Machine-learning estimates, not calculations

According to ML-predicted r²SCAN+rVV10, Pbcn Mo2C(111) on P213 RuGe(100) (remark: this method failed a lab check: work of separation) has a work per unit area to separate the interface into two free surfaces of 3.9 J/m².

According to ML-predicted r²SCAN+rVV10, a Fm-3m CaSe (100)/Ibam Ba2ZnAs2 (010) junction has a work per unit area to separate the interface into two free surfaces of 0.4 J/m².

According to ML-predicted r²SCAN+rVV10, Fd-3m Si(100) on R-3m KLaO2(10-14) has a work per unit area to separate the interface into two free surfaces of 1.6 J/m².

According to ML-predicted r²SCAN+rVV10, Fm-3m Co(110) on R-3c Cr2O3(0001) (remark: this method failed a lab check: work of separation) has a work per unit area to separate the interface into two free surfaces of 2.2 J/m².

According to ML-predicted r²SCAN+rVV10, a Pm-3m Ti3AlC (100)/Pm-3m Ti3InN (111) junction has a work per unit area to separate the interface into two free surfaces of 3.5 J/m².

According to ML-predicted r²SCAN+rVV10, a P6/mmm LaCu2 (0001)/F-43m InP (111)B junction (remark: this method failed a lab check: work of separation) has a work per unit area to separate the interface into two free surfaces of 2.7 J/m².

At the ML-predicted r²SCAN+rVV10 level, a Fm-3m NbC (100)/Fm-3m YP (100) junction shows a work per unit area to separate the interface into two free surfaces of 1.1 J/m².

At the ML-predicted r²SCAN+rVV10 level, an Aea2 Si2CN4 (100)/R-3m AgInO2 (01-12) junction shows a work per unit area to separate the interface into two free surfaces of 1.4 J/m².

At the ML-predicted r²SCAN+rVV10 level, a Fm-3m TbAs (100)/P6/mmm VB2 (10-12) junction shows a work per unit area to separate the interface into two free surfaces of 2.5 J/m².

According to ML-predicted r²SCAN+rVV10, a Fm-3m Cu (110)/Fm-3m Ir (110) junction has a work per unit area to separate the interface into two free surfaces of 4.3 J/m².

According to ML-predicted r²SCAN+rVV10, an Im-3m W (110)/C2/c Al2Ge2O7 (110) junction (remark: this method failed a lab check: work of separation) has a work per unit area to separate the interface into two free surfaces of 2.1 J/m².

At the ML-predicted r²SCAN+rVV10 level, P6/mmm MgB2(0001) on Fm-3m TaC(100) shows a work per unit area to separate the interface into two free surfaces of 3.1 J/m².